Surrogate-model predictions

Compound	Functional	Remark	Result
zinc-blende ZnTe(110) covered by β-PbF2(110)	ML-r2SCAN+rVV10	-	work of interfacial separation 0.64 J m⁻²
Ag(001)/CaTiO3(100) (orthorhombic perovskite type) interface	ML-r2SCAN+rVV10	this method failed a lab check: a work of adhesion's change between two substrates	work of separation (WoS) 0.72 J m⁻²
orthorhombic NiGe(011) covered by hexagonal Pd2Si(10-10)	ML-r2SCAN+rVV10	-	work of interfacial separation 2.46 J m⁻²
P21/c LaTaO4(100) on P42/mnm MgSb2O6(001)	ML-r2SCAN+rVV10	-	work of interfacial separation 1.46 J m⁻²
Cmcm ZrSi2(001) on R-3m CdCN2(01-12)	ML-r2SCAN+rVV10	this method failed a lab check: work of separation	work of interfacial separation 1.19 J m⁻²
β-W(100) covered by hexagonal C(0001)	ML-r2SCAN+rVV10	-	work of interfacial separation 0.9 J m⁻²
wolframite InNbO4(010) covered by tetragonal Ag4SiO4(110)	ML-r2SCAN+rVV10	-	work of interfacial separation 1.13 J m⁻²
A-type Nd2O3(0001) covered by fcc Al(111)	ML-r2SCAN+rVV10	this method failed a lab check: work of separation	work of interfacial separation 1.01 J m⁻²